Estimates for ideal, clean interfaces

Calculations on a C2/m NbSb$_{2}$(001)/Pm$\bar{3}$n Nb$_{3}$Te(100) stack with estimated r2SCAN+rVV10 yield a work per unit area to separate the interface into two free surfaces of 3.37 J/m^2.